BAs(001) with a CoZn13 overlayer
functional: ML-r2SCAN with HSE06 band edges
remark: this method failed a lab check
n-type Schottky barrier height: 1.38 eV

LaH2 on α-Ga2O3(11-20)
functional: ML-r2SCAN with HSE06 band edges
remark: this method failed a lab check
n-type Schottky barrier height: 0.22 eV

Sc5Si3 on Si(110), with segregated Se
functional: ML-r2SCAN with HSE06 band edges
remark: this method failed a lab check
n-type Schottky barrier height: 0.23 eV

Cd2SeTe(110) with a ZrCr2 overlayer
functional: ML-r2SCAN with HSE06 band edges
remark: this method failed a lab check
n-type Schottky barrier height: -0.27 eV